# Approximate values from a learned model for materials that may not exist

Within ML-r2SCAN+rVV10, CoAl (110)/corundum-type Ga2O3 (01−12) (remark: this method failed a lab check) is found to have a contact angle of 108 degrees.
Mg4OsH6 (space group R-3c, rhombohedral) was studied in ML-r²SCAN, where its r2SCAN gap without the coupling equals 2.07 eV.
Within ML-r²SCAN, Er2Zr3Sc3Si5 (space group P4_12_12, tetragonal) is found to have an interband ε2 (1.25 eV) of 21.7.
LaRhBi2 (space group P4/nmm, tetragonal) was studied in ML-r2SCAN+rVV10, where its formation energy with spin-orbit coupling equals -0.71 eV/atom.